Rough figures, taken from calculations and perturbed at random

We ran approximate DFT-HSE06 on the complex formed by Ca replacing Ga and a Ga interstitial in β-gallium(III) oxide and found that its binding energy (Ca_Ga^- + Ga_i^+ → (Ca_Ga-Ga_i)^0, isolated defects minus complex) is 1.12 eV.

When the complex formed by S replacing O and S replacing O in wurtzite zinc(II) oxide is calculated with approximate DFT-HSE06 (remark: the host may rearrange around S_O(+2)), the binding energy (S_O^0 + S_O^2+ → (S_O-S_O)^2+, isolated defects minus complex) is 1.01 eV.

We ran approximate DFT-HSE06 on Sr on La's site next to Y on La's site in hexagonal La2O3 (space group P-3m1) and found that its binding energy (Sr_La^- + Y_La^0 → (Sr_La-Y_La)^-, isolated defects minus complex) is -0.23 eV.

We ran approximate DFT-HSE06 on C on O's site next to Ti on Al's site in α-Al2O3 (space group R-3c) and found that its binding energy (neutral pair from neutral constituents, isolated defects minus complex) is 2.21 eV.

When the complex formed by C replacing N and O replacing N in wurtzite gallium(III) nitride (space group P63mc) is calculated with approximate DFT-HSE06, the binding energy (C_N^- + O_N^+ → (C_N-O_N)^0, isolated defects minus complex) is 0.55 eV.

When the complex formed by La replacing Hf and Ta replacing Hf in monoclinic HZO (space group Pc) (an ordered alloy) is calculated with approximate DFT-HSE06 (remark: the host may rearrange around La_Hf–Ta_Hf(+2); the host may rearrange around La_Hf(+2)), the binding energy (Fermi level at the host's own trapped hole's level, isolated defects minus complex) is -0.03 eV.

We ran approximate DFT-HSE06 on the complex formed by B replacing Si and antisite O on the N sublattice in orthorhombic disilicon dinitride oxide (space group Cmc21) (remark: some electrons of O_N(-3) may be the host's own) and found that its binding energy (Fermi level at the conduction band minimum, isolated defects minus complex) is -1.02 eV.

When the complex formed by La replacing Hf and Mg replacing Hf in monoclinic hafnia is calculated with approximate DFT-HSE06 (remark: the host may rearrange around La_Hf–Mg_Hf(+2); the host may rearrange around La_Hf(+2); the host may rearrange around Mg_Hf(+2)), the binding energy (Fermi level at the host's own trapped hole's level, isolated defects minus complex) is 0.63 eV.

We ran approximate DFT-HSE06 on the complex formed by Ge at a substitutional site and a C interstitial in cubic carbon (space group Fd-3m) (remark: Ge_C–C_i(-2) may not be converged) and found that its binding energy (Ge_C^0 + C_i^2- → (Ge_C-C_i)^2-, isolated defects minus complex) is 2.66 eV.

We ran approximate DFT-HSE06 on the complex formed by Mg replacing Si and F at an interstitial site in alpha-quartz silicon dioxide (space group P3221) (remark: Mg_Si–F_i(+1) can rearrange into a lower defect; the host may rearrange around Mg_Si–F_i(+1); Mg_Si–F_i can rearrange into a lower defect; the host may rearrange around Mg_Si(+1); a lower state of Mg_Si(+1) may be missing; F_i can rearrange into a lower defect) and found that its binding energy (Mg_Si^+ + F_i^0 → (Mg_Si-F_i)^+, isolated defects minus complex) is 1.46 eV.

When N on O's site next to interstitial H in bixbyite In2O3 (space group Ia-3) is calculated with approximate DFT-HSE06 (remark: N_O–H_i(+4) may not be converged), the binding energy (N_O^3+ + H_i^+ → (N_O-H_i)^4+, isolated defects minus complex) is -0.71 eV.

When the complex formed by Mg replacing Si and Sc replacing Si in 4H-silicon carbide is calculated with approximate DFT-HSE06, the binding energy (Fermi level in the middle of the gap, isolated defects minus complex) is -0.53 eV.

We ran approximate DFT-HSE06 on the complex formed by antisite B on the N sublattice and antisite B on the N sublattice in h-boron nitride and found that its binding energy (B_N^- + B_N^0 → (B_N-B_N)^-, isolated defects minus complex) is 2.19 eV.

We ran approximate DFT-HSE06 on the complex formed by Al replacing Si and Ti replacing Hf in hafnon (hafnium orthosilicate) and found that its binding energy (Fermi level at the valence band maximum, isolated defects minus complex) is 0.34 eV.

When the complex formed by N replacing O and Y replacing Ti in anatase (titania) is calculated with approximate DFT-HSE06, the binding energy (N_O^- + Y_Ti^- → (N_O-Y_Ti)^2-, isolated defects minus complex) is -0.19 eV.

We ran approximate DFT-HSE06 on Au on Si's site next to Te on Si's site in diamond cubic Si (space group Fd-3m) and found that its binding energy (Au_Si^- + Te_Si^2+ → (Au_Si-Te_Si)^+, isolated defects minus complex) is 1.43 eV.